Values estimated by a neural network for possibly hypothetical materials (not simulated directly)

Calculations on largely disordered Zr3Rh on amorphous Al2O3 with ML-DFT-r2SCAN (remark: a learned potential made the glass; this method failed a lab check) yield an effective work function of 3.6 eV.
Calculations on V3Ti on amorphous ZrO2 with ML-DFT-r2SCAN (remark: a learned potential made the glass; this method failed a lab check) yield an effective work function of 3.8 eV.
With ML-DFT-r2SCAN, we obtain for Bi3Tc on amorphous HfO2 (remark: a learned potential made the glass; this method failed a lab check) an effective work function of 4.3 eV.
Calculations on largely disordered Sc3W on amorphous HfO2 with ML-DFT-r2SCAN (remark: a learned potential made the glass; this method failed a lab check) yield an effective work function of 3.4 eV.
With ML-DFT-r2SCAN, we obtain for La3Bi on amorphous HfO2 (remark: a learned potential made the glass; this method failed a lab check) an effective work function of 3.3 eV.
With ML-DFT-r2SCAN, we obtain for Lu3Co on amorphous HfO2 (remark: a learned potential made the glass; this method failed a lab check) an effective work function of 3.3 eV.
Calculations on NiBa on amorphous SiO2 with ML-DFT-r2SCAN (remark: a learned potential made the glass; this method failed a lab check) yield an effective work function of 2.8 eV.
Calculations on PdSb on amorphous Al2O3 with ML-DFT-r2SCAN (remark: a learned potential made the glass; this method failed a lab check) yield an effective work function of 4.8 eV.
With ML-DFT-r2SCAN, we obtain for crystalline Mo3TiC4 on amorphous HfSiO4 (remark: a learned potential made the glass; this method failed a lab check) an effective work function of 4.6 eV.
Calculations on crystalline WYN2 on amorphous ZrO2 with ML-DFT-r2SCAN (remark: a learned potential made the glass; this method failed a lab check) yield an effective work function of 3.6 eV.
With ML-DFT-r2SCAN, we obtain for crystalline Ta3HfN4 on amorphous HfO2 (remark: a learned potential made the glass; this method failed a lab check) an effective work function of 4.5 eV.
Calculations on crystalline Zr3Hf on amorphous ZrO2 with ML-DFT-r2SCAN (remark: a learned potential made the glass; this method failed a lab check) yield an effective work function of 3.6 eV.